# Output of a DFT surrogate for known or invented materials (not calculations)

According to ML-r2SCAN+rVV10 with HSE06 band edges, the orthorhombic ZnGeN$_2$(100)/BaAg$_2$O$_2$(100) [I4$_1$/amd] interface has a valence offset (film less substrate) of 0.3 eV.

At the ML-r2SCAN+rVV10 with HSE06 band edges level, P63/mmc K3P(10-10) on Fm-3m Xe(110) shows a valence offset (film less substrate) of 5.5 eV.